Machine-learning estimates, not calculations

Crystal & Space group & System & Theory & Result \\
\hline
AlN (aluminium nitride) & - & Zr-As pair (ZrAl–AsN) & surrogate HSE06 & binding energy Eb (> 0 is attractive) for neutral defects 0.41 eV \\
h-boron nitride & - & Nb-Cl pair (NbB–ClN) & estimated HSE06 & binding energy Eb (> 0 is attractive) for Cl_N• + Nb_B× ⇌ (Cl_N-Nb_B)• 2.63 eV \\
4H-SiC & P63mc & Ag on Si's site next to Ge on Si's site & ML-estimated HSE06 & binding energy Eb (> 0 is attractive) for Ag_Si× + Ge_Si× ⇌ (Ag_Si-Ge_Si)× -0.07 eV \\
HfZrO4 & Pc & Ge on Zr's site next to W on Hf's site, an ordered alloy & ML-predicted HSE06 & binding energy Eb (> 0 is attractive) for Ge_Zr′′ + W_Hf′′′′ ⇌ (Ge_Zr-W_Hf)′′′′′′ -0.66 eV \\
zincblende Si₀.₅Ge₀.₅ & - & K-As pair (Kᵢ–As_Ge), an ordered alloy & ML-estimated HSE06 & binding energy Eb (> 0 is attractive) for As_Ge• + Kᵢ• ⇌ (As_Ge-Kᵢ)•• -0.31 eV \\
alpha-Al2O3 & R-3c & interstitial H next to interstitial N & ML-estimated HSE06 & binding energy Eb (> 0 is attractive) for Hᵢ• + Nᵢ•• ⇌ (Hᵢ-Nᵢ)••• -0.39 eV \\
monoclinic zirconium oxide & - & Si-Ga pair (SiO–GaZr) & surrogate HSE06 & binding energy Eb (> 0 is attractive) for Ga_Zr′ + Si_O× ⇌ (Ga_Zr-Si_O)′ 1.59 eV \\
beta-Ga2O3 & C2/m & C on Ga's site next to Zn on Ga's site & surrogate HSE06 & binding energy Eb (> 0 is attractive) for C_Ga• + Zn_Ga• ⇌ (C_Ga-Zn_Ga)•• 0.64 eV \\
hexagonal germanium oxide & - & Ni-Mn pair (Niᵢ–Mnᵢ) & ML-predicted HSE06 & binding energy Eb (> 0 is attractive) for neutral defects 0.56 eV \\
GaN (gallium(III) nitride) & - & Re-Cd pair (ReGa–CdGa) & ML-predicted HSE06 & binding energy Eb (> 0 is attractive) for Cd_Ga′ + Re_Ga• ⇌ (Cd_Ga-Re_Ga)× 0.71 eV \\
2H-tungsten(IV) selenide & - & Ta-K pair (TaW–KW) & surrogate HSE06 & binding energy Eb (> 0 is attractive) for EF at midgap 0.09 eV \\
MgO & Fm-3m & Ga on O's site next to Sc on Mg's site & ML-predicted HSE06 & binding energy Eb (> 0 is attractive) for EF at the VBM -1.88 eV \\
cubic BAs & F-43m & Si on B's site next to interstitial Ni & ML-predicted HSE06 & binding energy Eb (> 0 is attractive) for EF at the CBM -0.02 eV \\
polar orthorhombic hafnium dioxide & Pca2₁, No. 29 & Se-Lu pair (SeO–LuHf) & ML-predicted HSE06 & binding energy Eb (> 0 is attractive) for neutral defects 1.34 eV \\
Si (elemental silicon) & - & Co-Bi pair (Coᵢ–Bi_Si) & estimated HSE06 & binding energy Eb (> 0 is attractive) for Bi_Si• + Coᵢ× ⇌ (Bi_Si-Coᵢ)• -0.03 eV \\
rutile TiO2 & P42/mnm & La on Ti's site next to Mg on Ti's site & estimated HSE06 & binding energy Eb (> 0 is attractive) for Fermi level at the host's own trapped hole's level 0.67 eV \\
diamond (carbon) & - & O-P pair (Oᵢ–P_C) & ML-predicted HSE06 & binding energy Eb (> 0 is attractive) for EF at midgap 0.07 eV \\
InGaZnO4 & P2/m & As on In's site next to Ga on Zn's site, an ordered alloy & surrogate HSE06 & binding energy Eb (> 0 is attractive) for EF at midgap -0.55 eV \\
rhombohedral lanthanum aluminum oxide & R3̄c, No. 167 & Si-Mo pair (SiLa–MoAl) & ML-HSE06 & binding energy Eb (> 0 is attractive) for neutral defects 0.91 eV \\
low quartz (silicon dioxide) & - & Be-Fe pair (Beᵢ–Fe_Si) & surrogate HSE06 & binding energy Eb (> 0 is attractive) for Fe_Si′ + Beᵢ× ⇌ (Fe_Si-Beᵢ)′ 0.51 eV \\
β-trisilicon tetranitride & P6₃/m, No. 176 & Ti-Cd pair (TiSi–CdSi) & estimated HSE06 & binding energy Eb (> 0 is attractive) for Cd_Si′ + Ti_Si× ⇌ (Cd_Si-Ti_Si)′ 0.23 eV \\
orthorhombic Si₂N₂O (disilicon dinitride oxide) & Cmc2₁, No. 36 & B-Ag pair (BSi–AgSi) & ML-HSE06 & binding energy Eb (> 0 is attractive) for Ag_Si• + B_Si× ⇌ (Ag_Si-B_Si)• 1.12 eV \\
zinc-blende ZnSe & F-43m & Cu on Zn's site next to P on Zn's site & ML-HSE06 & binding energy Eb (> 0 is attractive) for neutral defects 1.84 eV \\
wurtzite beryllia & - & Cu-Ta pair (Cuᵢ–Ta_Be) & surrogate HSE06 & binding energy Eb (> 0 is attractive) for EF at midgap -0.03 eV \\
bixbyite indium sesquioxide & Ia3̄, No. 206 & S-Mo pair (SO–MoIn) & surrogate HSE06 & binding energy Eb (> 0 is attractive) for EF at midgap -0.42 eV \\
AlAs (aluminium arsenide) & - & O-La pair (Oᵢ–La_Al) & estimated HSE06 & binding energy Eb (> 0 is attractive) for La_Al× + Oᵢ× ⇌ (La_Al-Oᵢ)× 0.29 eV \\
2H-molybdenum(IV) sulfide & - & H-Be pair (Hᵢ–Be_Mo) & ML-estimated HSE06 & binding energy Eb (> 0 is attractive) for Be_Mo′ + Hᵢ• ⇌ (Be_Mo-Hᵢ)× 1.27 eV \\
zinc-blende InP & F-43m & Cl on P's site next to La on In's site & ML-predicted HSE06 & binding energy Eb (> 0 is attractive) for Cl_P× + La_In× ⇌ (Cl_P-La_In)× 0.39 eV \\
2H-WS2 & P63/mmc & Ca on W's site next to a vacancy of W & ML-predicted HSE06 & binding energy Eb (> 0 is attractive) for EF at midgap 1.41 eV \\
rutile stannic oxide & P4₂/mnm, No. 136 & N-S pair (Nᵢ–S_O) & estimated HSE06 & binding energy Eb (> 0 is attractive) for S_O× + Nᵢ• ⇌ (S_O-Nᵢ)• 0.35 eV \\
CdTe (cadmium(II) telluride) & - & F-vacancy pair (Fᵢ–V_Te) & ML-estimated HSE06 & binding energy Eb (> 0 is attractive) for EF at the CBM 0.66 eV \\
cuprite dicopper oxide & - & C-Re pair (Cᵢ–Re_Cu) & ML-HSE06 & binding energy Eb (> 0 is attractive) for neutral defects 2.5 eV \\